Compound, Space group, Method, Result
Ga10Bi10As4SeO35, No. 155, ML-DFT (r2SCAN), r2SCAN high-frequency relative permittivity 4.88
AcP3O9, No. 25, ML-DFT (r2SCAN), r2SCAN high-frequency relative permittivity 2.54
Ba2NSO6, No. 12, ML-r²SCAN+U and HSE06, ε_inf 2.82
Sr2Ca(BO3)2, No. 12, ML-hybrid DFT (HSE06), ε_inf 2.90
NiMn3O8, No. 5, ML-r²SCAN+U and HSE06, ε_inf 6.76
Hg2CdTe3, No. 9, ML-hybrid DFT (HSE06), ε_inf 10.3
CuGeO3, No. 15, ML-DFT (r2SCAN), ε_inf 4.27
InGa3Te4, No. 160, ML-DFT (r2SCAN), r2SCAN high-frequency relative permittivity 8.6
Al4AsP3, Pmn21, ML-DFT (r2SCAN), r2SCAN high-frequency relative permittivity 7.67
CuMo(SO4)2, C2/m, ML-r²SCAN+U and HSE06, ε_inf 3.00
Ag3TaO4, No. 91, ML-hybrid DFT (HSE06), ε_inf 4.91
SrCrIrO6, No. 149, ML-DFT (r2SCAN), ε_inf 8.6
Ba2Sc2Te5, No. 63, ML-DFT (r2SCAN), r2SCAN high-frequency relative permittivity 8.5
YHoNb2F16, No. 66, "ML-HSE06, on the structure from r²SCAN", ε∞ (HSE06) 2.25
MgHgZn2Se4, No. 82, ML-r²SCANh, ε_inf 6.15
BaBi2O4, No. 62, ML-r²SCANh, ε_inf 4.75